{"compound": "monoclinic ordered AgYSe1.5S0.5", "space_group": "C2, no. 5", "system": "neutral S vacancy, S-rich", "method": "ML-HSE06+D3", "defect formation enthalpy ΔHf [eV]": 3.22}
{"compound": "monoclinic Mg4WNbC6", "space_group": "C2/m, no. 12", "system": "(10-2)-oriented surface", "method": "ML-r²SCAN", "γ_surf [J/m2]": 1.01}
{"compound": "ScSi on ZnTe(110)", "method": "ML-r²SCAN", "interface energy per unit area [J/m2]": 0.08}
{"compound": "trigonal CsK5Te3", "space_group": "P3m1, no. 156", "method": "ML-HSEsol", "estimated band gap [eV]": 2.57}
{"compound": "monoclinic Zn12P7Te2", "space_group": "C2/m, no. 12", "system": "(40-1)-oriented surface", "method": "ML-r²SCAN", "work function φ [eV]": 5.11}
{"compound": "BaSr3Au3", "space_group": "Cmcm", "method": "ML-r²SCAN", "intraband plasma frequency [eV]": 2.43}
{"compound": "monoclinic gallium tantalate", "space_group": "C2/m, no. 12", "system": "(001)-oriented surface, from the bulk band edges", "method": "ML-r²SCAN", "ionisation energy [eV]": 7.36}
{"compound": "Fddd TiSi2(111) deposited on Fm-3m SrF2(111)", "method": "ML-r2SCAN+rVV10 with HSE06 band edges", "remark": "this method failed a lab check", "Schottky barrier height for electrons [eV]": 3.12}
{"compound": "orthorhombic Eu2Se3", "space_group": "Immm, no. 71", "method": "ML-HSE06+D3", "estimated band gap [eV]": 0.00}
{"compound": "Ia-3 Lu2O3(110)/Pmn21 AgCu2PS4(010) stack", "method": "ML-r2SCAN+rVV10 with HSE06 band edges", "ΔEv (film relative to the substrate) [eV]": -1.54}
{"compound": "tetragonal Hf4Ti2In2Fe3Ag2", "space_group": "P4/mmm, no. 123", "method": "ML-r²SCAN", "intraband plasma frequency [eV]": 2.93}
{"compound": "CdxMg1−xS (x = 0.6875)–AlAs1−xSbx (x = 0.6875) heterointerface on a (110) GaAs substrate", "method": "ML-HSE06 + SOC", "remark": "this method failed a lab check", "ΔEv (first layer relative to the second layer) [eV]": -2.19}
{"compound": "triclinic C6H12MoN8O8", "space_group": "P-1, no. 2", "method": "ML-r2SCAN+rVV10", "me* [m₀]": 14.5}
{"compound": "monoclinic LiLaBe3ZnO6", "space_group": "P21/c, no. 14", "method": "ML-r²SCAN", "hole effective mass mp* [m₀]": 2.60}
{"compound": "cubic Ga10Au19B16", "space_group": "I-43m, no. 217", "method": "ML-r²SCAN", "bulk modulus K [GPa]": 134}
{"compound": "CuZn(110)/ML PtSe2", "method": "ML-r2SCAN+rVV10 with HSE06 band edges", "remark": "this method failed a lab check", "Schottky barrier height for electrons [eV]": 0.89}
{"compound": "orthorhombic Y6Pd5Au", "space_group": "Immm, no. 71", "method": "ML-r²SCAN", "intraband plasma frequency [eV]": 5.65}
{"compound": "amorphous Ge49Sb21Si16Ti14 oxide", "method": "ML-r2SCAN+rVV10", "remark": "a learned potential made the glass", "energy of formation ΔEf [eV per atom]": -2.05}
{"compound": "Al0.625Ga0.375Sb/Al0.1875Ga0.8125Sb on InAs(001)", "method": "ML-HSE06 + SOC", "remark": "this method failed a lab check", "ΔEc (second layer relative to the first layer) [eV]": -0.26}
{"compound": "orthorhombic NiMn2F4", "space_group": "Imma, no. 74", "method": "ML-r2SCAN+U", "remark": "without LO-TO splitting", "highest phonon wavenumber at q = 0 (without LO–TO splitting) [cm-1]": 457}
{"compound": "rhombohedral La3PdO6", "space_group": "R-3, no. 148", "system": "at 300 K", "method": "ML-r²SCAN", "lattice thermal conductivity κ_pure of isotopically pure material [W/m·K]": 5.1}
{"compound": "hexagonal Sc5HfRh4", "space_group": "P6/mmm, no. 191", "method": "ML-r2SCAN+rVV10", "shear modulus G [GPa]": 48.8}
{"compound": "hexagonal TlHf7N8", "space_group": "P-6m2, no. 187", "method": "ML-r²SCAN", "bulk modulus K [GPa]": 222}
{"compound": "tetragonal Ti25W5N29", "space_group": "P4/m, no. 83", "system": "(211)-oriented surface", "method": "ML-r²SCAN", "γ_surf [J/m2]": 2.03}
{"compound": "monoclinic CoOF3", "space_group": "C2/m, no. 12", "method": "ML-HSE06", "estimated band gap [eV]": 2.64}
{"compound": "SrCa7Ce8Re8H48", "space_group": "F-43m", "method": "ML-r²SCAN", "bulk modulus K [GPa]": 72}
{"compound": "amorphous Ge oxynitride with 23% N", "method": "ML-r2SCAN+rVV10", "remark": "a learned potential made the glass", "energy of formation ΔEf [eV per atom]": -1.34}
{"compound": "Ba3PtAu", "space_group": "Cmmm", "method": "ML-r²SCAN", "shear modulus G [GPa]": 10.0}
{"compound": "monoclinic CH8AsN3O4", "space_group": "P21/c, no. 14", "method": "ML-r2SCAN and r2SCAN+rVV10", "εs": 4.64}
{"compound": "monoclinic La2Zn4CrFeRh2", "space_group": "Cm, no. 8", "method": "ML-r²SCAN", "estimated band gap [eV]": 0.00}
{"compound": "stack with a mixed oxide of titanium (75%) and silver (25%) between amorphous SiO2 and amorphous HfO2", "method": "ML-r²SCAN", "remark": "a learned potential made the glass; this method failed a lab check; the HfO2 is largely crystalline", "ΔVth [V]": -0.377}
{"compound": "tetragonal ordered Ga0.2Al0.8P", "space_group": "I-4, no. 82", "system": "(120)-oriented surface", "method": "ML-r2SCAN+rVV10", "ionisation energy [eV]": 5.89}